## melt-quenched amorphous Ga₀.₃₈Si₀.₁₄Se₀.₄₈
ML-r2SCAN+rVV10 results
remark: a learned potential made the glass
Young's modulus E: 46.5 GPa

## melt-quenched amorphous Si₀.₈₆Zn₀.₀₇B₀.₀₇O₁.₈₉
ML-r2SCAN+rVV10 results
remark: a learned potential made the glass
Young's modulus E: 60 GPa

## amorphous Sc55Fe28B17 oxide
ML-r2SCAN+rVV10 results
remark: a learned potential made the glass
Young's modulus E: 111 GPa

## melt-quenched amorphous Fe₀.₇La₀.₂₂O₀.₀₈ (mass density 2.287 g cm⁻³)
ML-r2SCAN+rVV10 results
remark: a learned potential made the glass
Young's modulus E: 80 GPa

## melt-quenched amorphous Al₀.₉₆Si₀.₀₄O₁.₅₂
ML-r2SCAN+rVV10 results
remark: a learned potential made the glass
Young's modulus E: 160 GPa

## melt-quenched amorphous Te₀.₄₃Nb₀.₂₂Bi₀.₂₁La₀.₁₄O₁.₉₃₅
ML-r2SCAN+rVV10 results
remark: a learned potential made the glass
Young's modulus E: 50.8 GPa

## Si0.51Al0.26B0.23O1.76 glass
ML-r2SCAN+rVV10 results
remark: a learned potential made the glass
Young's modulus E: 63 GPa

## amorphous Nb71B12Co17
ML-r²SCAN results
remark: a learned potential made the glass; the modulus is about 15% above a fully relaxed glass's
Young's modulus E: 135 GPa

## amorphous Hf91K9 oxide
ML-r2SCAN+rVV10 results
remark: a learned potential made the glass
Young's modulus E: 134 GPa

## melt-quenched amorphous hafnium silicon calcium oxynitride (Si/(Hf+Si+Ca) = 0.23, Ca/(Hf+Si+Ca) = 0.15, N/(N+O) = 0.06)
ML-r2SCAN+rVV10 results
remark: a learned potential made the glass
Young's modulus E: 117 GPa

## amorphous Al47Y42Hf11 oxide
ML-r2SCAN+rVV10 results
remark: a learned potential made the glass
Young's modulus E: 128 GPa

## melt-quenched amorphous As₀.₆₁Te₀.₃₉
ML-r2SCAN+rVV10 results
remark: a learned potential made the glass
Young's modulus E: 21.6 GPa

## melt-quenched amorphous Ge₀.₁₈As₀.₁₆Sb₀.₃Se₀.₃₆
ML-r2SCAN+rVV10 results
remark: a learned potential made the glass
Young's modulus E: 26.0 GPa

## melt-quenched amorphous silicon calcium oxynitride (Ca/(Si+Ca) = 0.13, N/(N+O) = 0.76)
ML-r2SCAN+rVV10 results
remark: a learned potential made the glass
Young's modulus E: 183 GPa

## amorphous Co59Hf41 oxide
ML-r2SCAN+rVV10 results
remark: a learned potential made the glass
Young's modulus E: 123 GPa

## melt-quenched amorphous Bi₀.₄₆Hf₀.₁₂Te₀.₂₄Se₀.₁₈
ML-r2SCAN+rVV10 results
remark: a learned potential made the glass
Young's modulus E: 29.2 GPa

## melt-quenched amorphous In₀.₄₈Ga₀.₃₈Sn₀.₁₄O₁.₅₇
ML-r2SCAN+rVV10 results
remark: a learned potential made the glass
Young's modulus E: 115 GPa

## a-Ta₀.₄₅Zr₀.₄₁Si₀.₁₄
ML-r²SCAN results
remark: a learned potential made the glass; the modulus is about 15% above a fully relaxed glass's
Young's modulus E: 114 GPa

## melt-quenched amorphous Zn₀.₃Si₀.₃₁Sn₀.₂₆Hf₀.₁₃O₁.₇
ML-r2SCAN+rVV10 results
remark: a learned potential made the glass
Young's modulus E: 99 GPa

## melt-quenched amorphous Nb₀.₇₄Ge₀.₂₆O₂.₃₇
ML-r2SCAN+rVV10 results
remark: a learned potential made the glass
Young's modulus E: 60 GPa

## melt-quenched amorphous silicon magnesium boron oxynitride (Mg/(Si+Mg+B) = 0.2, B/(Si+Mg+B) = 0.07, N/(N+O) = 0.38)
ML-r2SCAN+rVV10 results
remark: a learned potential made the glass
Young's modulus E: 129 GPa

## a-Nb₀.₈₆Sn₀.₀₂P₀.₁₂
ML-r2SCAN+rVV10 results
remark: a learned potential made the glass
Young's modulus E: 133 GPa

## amorphous Hf87Nb13 oxide
ML-r2SCAN+rVV10 results
remark: a learned potential made the glass
Young's modulus E: 142 GPa

## melt-quenched amorphous Ca₀.₀₉As₀.₀₉Te₀.₈₂
ML-r2SCAN+rVV10 results
remark: a learned potential made the glass
Young's modulus E: 20.5 GPa

## melt-quenched amorphous silicon aluminum boron zirconium oxynitride (Al/(Si+Al+B+Zr) = 0.21, B/(Si+Al+B+Zr) = 0.07, Zr/(Si+Al+B+Zr) = 0.04, N/(N+O) = 0.39)
ML-r2SCAN+rVV10 results
remark: a learned potential made the glass
Young's modulus E: 139 GPa

## melt-quenched amorphous As₀.₇₇Sb₀.₂₃
ML-r2SCAN+rVV10 results
remark: a learned potential made the glass
Young's modulus E: 30.7 GPa

## melt-quenched amorphous Ge₀.₆B₀.₂₅W₀.₁₅O₂.₀₂₅
ML-r2SCAN+rVV10 results
remark: a learned potential made the glass
Young's modulus E: 37.4 GPa

## melt-quenched amorphous La₀.₅₆Hf₀.₂₆Zr₀.₁₂Si₀.₀₆O₁.₇₂
ML-r2SCAN+rVV10 results
remark: a learned potential made the glass
Young's modulus E: 97 GPa

## melt-quenched amorphous Ti₀.₈₂Pb₀.₁₈O₁.₈₂
ML-r2SCAN+rVV10 results
remark: a learned potential made the glass
Young's modulus E: 94 GPa

## melt-quenched amorphous Ge₀.₅₁Te₀.₄₅Se₀.₀₄
ML-r2SCAN+rVV10 results
remark: a learned potential made the glass
Young's modulus E: 30.6 GPa

## melt-quenched amorphous Zn₀.₆₉Ge₀.₁₉Al₀.₁₂O₁.₂₅
ML-r2SCAN+rVV10 results
remark: a learned potential made the glass
Young's modulus E: 90 GPa

## melt-quenched amorphous Hf₀.₆₆Ta₀.₂Zr₀.₀₈La₀.₀₆O₂.₀₇
ML-r2SCAN+rVV10 results
remark: a learned potential made the glass
Young's modulus E: 133 GPa